Estimated by a model fitted to DFT

Within ML-r²SCAN+rVV10, PdCoO2(01-15)/SrTl(111) is found to have a work of separation W_sep of 2.5 J m-2.
Within ML-r²SCAN+rVV10, Ba(110) on Ta3N5(110) (pseudobrookite structure) (remark: this method failed its lab check) is found to have a work of separation W_sep of 1.4 J m-2.
Mo5Ge3(100)/magnesium cyanamide (01-12) was studied in ML-r²SCAN+rVV10 (remark: this method failed a lab check: work of separation), where its work of separation W_sep equals 0.8 J m-2.
Within ML-r²SCAN+rVV10, palladium ditelluride (0001)/lanthanum tristannide (111) is found to have a work of separation W_sep of 1.1 J m-2.